Every entry in this file is a machine-learned estimate of what the listed functional would return, not a calculated or measured result. Some random noise has been added.

As for interstitial Ru next to interstitial S in α-Al2O3 (R-3c), the binding energy (positive if they attract) (between neutral defects) with estimated HSE06 comes out at 3.6 eV.
What does estimated r2SCAN give for the dopant segregation energy of the Ge-on-Si substitution at the PtSn2 (relaxed from COD 1539835)/Si (001) interface (remark: an idealized interface)? 0.05 eV.
For an Y-on-Si substitution neighboring a Na-on-Si substitution in quartz (silica) (P3221), the binding energy (positive if they attract) (between neutral defects) at the estimated HSE06 level of theory is 3.85 eV.
Within the estimated HSE06 approximation, the binding energy (positive if they attract) (between neutral defects) for the (Mg_{Ge} + H_{O}) complex in α-quartz GeO2 takes the value 2.7 eV.
Estimated pair binding energy (isolated defects minus complex) for neutral pair from neutral constituents for Li on Al's site next to interstitial Ag in rhombohedral LaAlO3 (R-3c) (estimated HSE06): 5.44 eV.
With exchange and correlation described by estimated HSE06, the E_bind (energy cost of separating the pair) for neutral defects for a Cd atom occupying a Ge lattice site next to a W atom occupying a Si lattice site (Cd_Ge–W_Si) in zinc blende GeSi (modeled as an ordered alloy) is 0.01 eV.
We consider an extra Cu atom between lattice sites located at the Si (001)/Ba boundary (remark: an idealized interface), for which the estimated r2SCAN dopant segregation energy (positive if the dopant prefers the semiconductor interior to every interface site) is -1.6 eV.
Applied to As on a host lattice site at the interface that Ge (001) forms with Cr (remark: an idealized interface), estimated r2SCAN gives the segregation energy (dopant energy at the best interface site minus that inside the semiconductor) as about -1.2 eV.
Evaluating the interfacial segregation energy for the HfSn/Si (001) heterointerface hosting one Bi atom in place of a host Si atom (remark: an idealized interface) with estimated r2SCAN gives -1.1 eV.
We report the estimated r2SCAN+rVV10 interfacial work of separation for the Au (111)/B-terminated aluminium diboride-type TiB2 (0001) interface after the addition of H at 9.0 atoms per nm² (remark: this method has passed no lab check, and failed one on pairs that react) as 1.25 J/m2.
For the association energy for neutral pair from neutral constituents (energy released on pairing) of interstitial Ta next to interstitial Ti in diamond cubic Si (Fd-3m), estimated HSE06 yields 1.3 eV.
Modelling Hf-terminated orthorhombic perovskite-type SrHfO3 (101) covered first with 6.0 atoms of H per square nanometre and then with TiN (001) (remark: this method failed a lab check: a work of adhesion's change between two substrates) with estimated r2SCAN+rVV10, one finds that the relaxed separation work (lower of the values for leaving the impurity on the film or on the substrate) is 1.78 J/m2.
Result for the MgBi3V cluster in diamond cubic Si (remark: all defects neutral), estimated HSE06 level, total binding energy: about 7.6 eV.
The relaxed work of adhesion that estimated r2SCAN+rVV10 assigns to the Au (001)/Ga2O3 (010) (β-gallia type) stack with a sheet density of 1.1e15 F atoms per cm² between the layers (remark: this method failed a lab check: a work of adhesion's change between two substrates) is 1.7 J/m2.
The estimated r2SCAN functional places the interfacial work of separation for the Al (001)/Ga2O3 (010) (β-gallia type) interface after the addition of 2.9 atoms/nm² of H (remark: not checked against measurements) at 1.43 J/m2.
